Surrogate-model predictions

Crystal; Space group; System; Theory; Result
zircon (ZrSiO4); -; pair made of a Ti dopant on a Si site and a Re dopant on a Si site; estimated DFT-HSE06; binding energy of the complex ((Re(Si)–Ti(Si))′ formed from Re(Si)^× + Ti(Si)′, energy cost of separating the pair) 0.48 eV
hafnon (HfSiO4); -; pair made of an Y dopant on a Si site and a Ni dopant on a Si site; estimated DFT-HSE06; binding energy of the complex ((Ni(Si)–Y(Si))′ formed from Ni(Si)^× + Y(Si)′, energy cost of separating the pair) 0.45 eV
HfO2; Pca21; pair made of a Co interstitial and a C dopant on an O site; ML-estimated DFT-HSE06; binding energy of the complex ((C(O)–Co(i))′ formed from C(O)′′ + Co(i)^•, energy cost of separating the pair) 1.29 eV
cubic Sc2O3; Ia-3; Cu on Sc's site next to Ga on Sc's site; estimated DFT-HSE06; binding energy of the complex ((Cu(Sc)–Ga(Sc))^•• formed from Cu(Sc)^• + Ga(Sc)^•, energy cost of separating the pair) 0.36 eV
α-quartz SiO2; P3221; pair made of a Sr dopant on a Si site and a Sc dopant on a Si site; surrogate DFT-HSE06; binding energy of the complex ((Sc(Si)–Sr(Si))^• formed from Sc(Si)^× + Sr(Si)^•, energy cost of separating the pair) 1.99 eV
GaN; -; pair made of a Mn dopant on a Ga site and a Hf dopant on a Ga site; ML-DFT-HSE06; binding energy of the complex (EF at the VBM, energy cost of separating the pair) -0.67 eV
AlN; -; pair made of a Hf dopant on an Al site and an As dopant on a N site; surrogate DFT-HSE06; binding energy of the complex ((As(N)–Hf(Al))^•••• formed from As(N)^••• + Hf(Al)^•, energy cost of separating the pair) -1.02 eV
diamond cubic Si; Fd-3m; vacancy of Si next to interstitial Cu; ML-DFT-HSE06; binding energy of the complex ((V(Si)–Cu(i))′ formed from V(Si)′′ + Cu(i)^•, energy cost of separating the pair) 2.03 eV
m-ZrO2; -; pair made of a Co interstitial and a Si dopant on a Zr site; estimated DFT-HSE06; binding energy of the complex (EF at the CBM, energy cost of separating the pair) 0.79 eV
CuAu-I ordered In0.5Ga0.5As; P-4m2; pair made of a vacancy on the As sublattice and an Y dopant on an In site, atomically ordered alloy; ML-estimated DFT-HSE06; binding energy of the complex ((Y(In)–V(As))^• formed from Y(In)^× + V(As)^•, energy cost of separating the pair) 0.24 eV
sapphire (Al2O3); -; pair made of interstitial O and a Fe dopant on an Al site; ML-estimated DFT-HSE06; binding energy of the complex ((Fe(Al)–O(i))^× formed from Fe(Al)^× + O(i)^×, energy cost of separating the pair) 0.47 eV
ordered Hf0.5Zr0.5O2; Pc; pair made of a Li interstitial and a Li interstitial, atomically ordered alloy; surrogate DFT-HSE06; binding energy of the complex (neutral pair from neutral constituents, energy cost of separating the pair) 0.57 eV
rutile SnO2; P42/mnm; pair made of a Nb dopant on a Sn site and a La dopant on a Sn site; ML-DFT-HSE06; binding energy of the complex ((La(Sn)–Nb(Sn))^•• formed from La(Sn)^• + Nb(Sn)^•, energy cost of separating the pair) 0.19 eV
beta-Ga2O3; C2/m; pair made of a Be interstitial and a Cl dopant on an O site; ML-DFT-HSE06; binding energy of the complex (neutral pair from neutral constituents, energy cost of separating the pair) 0.05 eV
2H-WSe2; -; pair made of a H interstitial and a Cu dopant on a W site; surrogate DFT-HSE06; binding energy of the complex ((Cu(W)–H(i))′ formed from Cu(W)′′ + H(i)^•, energy cost of separating the pair) 1.26 eV
cubic BN; -; pair made of a Ti dopant on a B site and a Sr dopant on a B site; estimated DFT-HSE06; binding energy of the complex (EF at the CBM, energy cost of separating the pair) 0.16 eV